* Hg0.125Cd0.875Se/Al0.3125Ga0.6875Sb heterojunction, pseudomorphic on GaSb(001): ML-HSE06 + SOC (remark: this method failed a lab check) band offset VBM(Hg0.125Cd0.875Se) − VBM(Al0.3125Ga0.6875Sb) -1.21 eV
* amorphous 44.2TiO2-39.5SiO2-16.3La2O3 (mol%): ML-r2SCAN+rVV10 (remark: a learned potential made the glass) energy of formation from the elements -3.36 eV per atom
* TbSb3Se6 [P-62c, no. 190]: ML-r2SCAN+rVV10 hole mass 0.87 mₑ
* TiAlVO6 [Pc]: ML-HSE06, on the structure from r2SCAN ion-clamped dielectric constant 5.80
* LaO(O2) [P1, no. 1]: ML-r²SCAN heat of formation -2.23 eV per atom
* SrCaSn(100)/silica(100) (I-42d) stack: ML-r2SCAN+rVV10 with HSE06 band edges band offset VBM(SrCaSn) − VBM(SiO2) 5.82 eV
* RbHfGa3(112) slab [I4mm, no. 107]: ML-r²SCAN specific surface energy 0.57 J m-2
* amorphous Sb25In15Se60: ML-r²SCAN (remark: a learned potential made the glass) dielectric constant κ (static) 27.4